Machine-learning estimates, not calculations

ML-HSE predicts that La on Hf's site next to P on Hf's site in HfO2 (Pca21) has a complex binding energy (positive = bound) for La_Hf⁻¹ + P_Hf⁻¹ -> (La_Hf–P_Hf)⁻² of 0.28 eV.